ML estimates for materials that may not exist:

ML-HSE06 gives trigonal Ga3 Sc1 Te6 in P-31c, No. 163 a predicted least direct gap of 1.09 eV.

ML-r2SCAN predicts that a neutral Zn-site vacancy (VZn) in orthorhombic Ca4 Rh1 Zn3 in Pmc21, No. 26 has a change of the net moment by a vacancy of 0.004 μB.

ML-r2SCAN with spin–orbit coupling gives monoclinic C4H6F3NaO6 in P21/c, No. 14 a conduction spin splitting of 0.0 meV.

ML-r2SCAN predicts that rhombohedral B2 Mg3 O8 Tc1 in R3, No. 146 has a hole Frohlich coupling of 5.7.